# ML-estimated polycrystalline bulk modulus of Nd$_2$NbO$_6$ (space group C2/c): 113 GPa
Correction: the ML-estimated high-frequency dielectric constant of Cd$_{0.93}$Zn$_{0.07}$O (Fm$\bar{3}$m) is 5.3.
Here we consider P212121 Ca2C7S2O7, which has an ML-estimated volume per atom of 16.81 Å³.
Si$_{0.12}$Ti$_3$Ge$_{0.88}$C$_2$ exhibits an ML-estimated shear modulus of 132 GPa.
% Ba$_3$Li$_3$Er$_2$H$_{15}$: ML-estimated atomic volume = 12.52 Å³
Typical value at room temperature, ML-estimated atomic volume Ω of Li2Zr3Bi4O12: 13.75 Å³
Regarding H$_4$IClO$_4$, its ML-estimated energy of formation is -0.53 eV/at..
OK so K$_8$CeTe$_{4.5}$O$_{1.5}$ has an ML-estimated band gap of 0.9 electron volts.
Sb2Mo0.91Te0.09O6's room-temperature ML-estimated band gap is 2.4 electronvolts.
# ML-estimated Debye temperature Θ_D of ScPdP: 392 kelvin
Recall that the ML-estimated formation enthalpy of P2$_1$/c VSbO$_5$ is -1.93 eV/atom.
The ML-estimated thermal conductivity of Ga$_{0.97}$Si$_{0.03}$Sb is generally given as 13 W/mK.
Subject: Sr$_{0.03}$Ba$_{0.97}$Tm$_2$ZnO$_5$ ML-estimated Debye temperature
Hi, the value is 360 K.
Sample: SrRu$_2$O$_5$. Known ML-estimated highest Raman-active frequency: 765 wavenumbers.
What's the ML-estimated band gap of Cs$_3$Bi$_{0.4}$Yb$_{1.6}$Br$_9$? It's 2.54 eV.
HfZrTaC₄N is characterized by a room-temperature ML-estimated Young's modulus of 450 GPa.